ML-r²SCAN predicts that ordered Mg0.5Hg0.5GeP2 (I-4, no. 82) has a m*_DOS (electrons) of 0.178 m_0.
ML-r²SCAN gives wurtzite-derived Zn3WN4 a m*_DOS (electrons) of 2.61 m_0.
ML-r2SCAN+rVV10 gives Mg2FeRu(P2O7)2 (P-1, no. 2) a m*_DOS (electrons) of 14.2 m_0.
ML-r²SCAN predicts that Pb3Ca2O8 (R-3m) has a m*_DOS (electrons) of 0.35 m_0.
ML-r²SCAN predicts that SrSc2Se2S2 (I-4) has a m*_DOS (electrons) of 2.58 m_0.
ML-r²SCAN predicts that LiCu3Ru2O6 (C2/m, no. 12) has a m*_DOS (electrons) of 6.3 m_0.
ML-r²SCAN predicts that CsBeF3 (P212121) has a m*_DOS (electrons) of 0.52 m_0.
ML-r2SCAN+U gives CsCrH4 (P-62m, no. 189) a m*_DOS (electrons) of 3.3 m_0.
ML-r2SCAN+rVV10 gives Mo2HfF6 (P-3m1, no. 164) a m*_DOS (electrons) of 3.5 m_0.
ML-r²SCAN predicts that K2B2S7 (C2/c, no. 15) has a m*_DOS (electrons) of 2.8 m_0.
ML-r²SCAN gives Mn2Be5Zn5P8 (P-1, no. 2) a m*_DOS (electrons) of 1.42 m_0.
ML-r2SCAN+rVV10 predicts that BaBSe3 (P21/c, no. 14) has a m*_DOS (electrons) of 2.51 m_0.